## PtVSi (P4/nmm)
ML-r2SCAN meta-GGA results
absorption cross section per unit volume of a small sphere in water from 400 to 700 nm: 11.4 μm²/μm³